At the ML-r2SCAN+U level, monoclinic scandium iodide in #5 shows an estimated band gap of 2.2 eV. At the ML-r2SCAN+U level, monoclinic CrCsP2O7 in #14 shows an estimated band gap of 3.4 eV. At the ML-r2SCAN+rVV10 level, tetragonal Cu2SbSe3 in #119 shows an estimated band gap of 0.0 eV. At the ML-optB86b-vdW level, rhombohedral ordered In0.5Al0.5Te0.5Se0.5 in #160 shows an estimated band gap of 0.6 eV. According to ML-DFT-r2SCAN, monoclinic Ga2Zr6C in #14 has an estimated band gap of 0.0 eV. At the ML-DFT-r2SCAN level, cubic GaMn4Nb in #216 shows an estimated band gap of 0.0 eV. At the ML-r2SCAN+rVV10 level, orthorhombic Mg2Pa in #63 shows an estimated band gap of 0.0 eV. According to ML-optB86b-vdW, NaSr2Se4 in R-3m has an estimated band gap of 0.0 eV.